Estimates, from a fitted model

ML-estimated band gap [electron volts]
CuBiSe0.02S0.98O | 1.08
Al0.85In0.15As0.8Sb0.2 | 1.75
BiAl2Ba3S3F9 | 3.60
WSn2MnO6 | 1.98
CrZn2ClO6 | 2.62
Cd0.75In1.9Ga0.2Ag0.2Te4 | 0.97
NiSr2Si2Se6O | 1.98
Al0.1Ga2.9Fe | 0.41